Surrogate-model predictions

tetragonal TiSb2(101) deposited on tetragonal Cs2HgO2(001) by ML-predicted r2SCAN+rVV10 (remark: this method failed a lab check: work of separation) => work of separation 0.34 J/m²
Cu3Au-type NbIr3(100) deposited on orthorhombic YGe3(010) by ML-predicted r2SCAN+rVV10 => work of separation 5.14 J/m²
hexagonal Ti2GaC(0001) deposited on cubic ScSe(100) by ML-predicted r2SCAN+rVV10 => work of separation 2.53 J/m²
hexagonal YB2(10-11) deposited on orthorhombic Zr3AlN(010) by ML-predicted r2SCAN+rVV10 => work of separation 2.95 J/m²
Rh(111) on TaSi2(10−11) (C40 structure) by ML-predicted r2SCAN+rVV10 (remark: this method has passed no lab check, and failed one on pairs that react) => work of separation 4.75 J/m²
Pa-3 PdAs2(100) on I4/mmm Cs2HgO2(001) by ML-predicted r2SCAN+rVV10 (remark: this method failed a lab check: work of separation) => work of separation 0.35 J/m²
trigonal Ta2C(0001) deposited on orthorhombic Bi2S3(100) by ML-predicted r2SCAN+rVV10 (remark: this method failed a lab check: work of separation) => work of separation 2.73 J/m²
tetragonal MnO2(100) deposited on tetragonal CuInSe2(101) by ML-predicted r2SCAN+rVV10 => work of separation 0.8 J/m²
cubic SrMg(111) deposited on tetragonal Ta5Ge3(110) by ML-predicted r2SCAN+rVV10 => work of separation 2.25 J/m²
C2/m Ni3Sn4(001) on Fm-3m RbF(100) by ML-predicted r2SCAN+rVV10 (remark: this method failed a lab check: work of separation) => work of separation 0.35 J/m²
tetragonal WSi2(001) deposited on cubic NaF(100) by ML-predicted r2SCAN+rVV10 (remark: this method failed a lab check: work of separation) => work of separation 0.34 J/m²
cubic TiIr3(110) deposited on tetragonal CoSn2(100) by ML-predicted r2SCAN+rVV10 => work of separation 3.34 J/m²
P4/mmm BaNb4O6(001) on Pm-3m NiAl(110) by ML-predicted r2SCAN+rVV10 => work of separation 1.5 J/m²
P6/mmm YB2(10-10) on Fd-3m LaPt2(111) by ML-predicted r2SCAN+rVV10 => work of separation 3.66 J/m²
hexagonal VP(10-10) deposited on orthorhombic Mo2C(010) by ML-predicted r2SCAN+rVV10 => work of separation 3.6 J/m²
tetragonal Ni2B(101) deposited on rock-salt NbN(100) by ML-predicted r2SCAN+rVV10 => work of separation 3.21 J/m²
tetragonal MoO2(101) deposited on rhombohedral As(0001) by ML-predicted r2SCAN+rVV10 => work of separation 0.74 J/m²
hexagonal SrPd5(11-21) deposited on hexagonal Nb5N6(0001) by ML-predicted r2SCAN+rVV10 => work of separation 2.78 J/m²
face-centered cubic Au(110) deposited on cubic ZnTe(110) by ML-predicted r2SCAN+rVV10 (remark: this method failed a lab check: work of separation) => work of separation 0.98 J/m²
hexagonal Nb2GaC(0001) deposited on cubic LaNi2(100) by ML-predicted r2SCAN+rVV10 => work of separation 3.96 J/m²
tetragonal SrTiN2(001) deposited on rhombohedral LaAlO3(01-12) by ML-predicted r2SCAN+rVV10 => work of separation 1.12 J/m²
tetragonal NbP(101) deposited on tetragonal CuGaSe2(101) by ML-predicted r2SCAN+rVV10 (remark: this method failed a lab check: work of separation) => work of separation 1.98 J/m²
cubic YSb(100) deposited on orthorhombic ZrGe2(001) by ML-predicted r2SCAN+rVV10 => work of separation 1.11 J/m²
cubic V3Sb(110) deposited on hexagonal LiPd(0001) by ML-predicted r2SCAN+rVV10 => work of separation 4.18 J/m²